| compound | space group | functional | ωp,min [eV] |
|---|---|---|---|
| Sm5Ir2Bi | No. 140 | ML-DFT (r2SCAN) | 2.03 |
| La3Ag4Cu2 | No. 12 | ML-DFT (r2SCAN) | 3.67 |
| Cu4AuLa | No. 191 | ML-DFT (r2SCAN) | 4.14 |
| Ba2PdSi | No. 160 | ML-DFT (r2SCAN) | 1.09 |
| Ba2Rh5Sb4 | No. 69 | ML-DFT (r2SCAN) | 2.00 |
| La8GaAl2 | No. 71 | ML-DFT (r2SCAN) | 2.14 |
| La3Zn4In2 | No. 12 | ML-DFT (r2SCAN) | 2.32 |
| Sr4V3SnMo16 | No. 2 | ML-DFT (r2SCAN) | 1.79 |